Estimates for ideal, clean interfaces

According to surrogate r2SCAN+rVV10, Im-3m Na(100) on P63/mmc Os(0001) has a work of separation of 1.7 J m⁻².

At the surrogate r2SCAN+rVV10 level, the interface between Be (0001) and Y$_{2}$O$_{3}$ (110) (bixbyite type) (remark: this method failed a lab check: a work of adhesion's change between two substrates) shows a work of separation of 1.5 J m⁻².

According to surrogate r2SCAN+rVV10, the interface between K (110) and WSi-terminated W$_{5}$Si$_{3}$ (110) (W5Si3 type) (remark: this method has passed no lab check, and failed one on pairs that react) has a work of separation of 1.1 J m⁻².

At the surrogate r2SCAN+rVV10 level, the AlB2-type YSi$_{2}$ (10-11)/cubic LaZn (100) interface shows a work of separation of 2.2 J m⁻².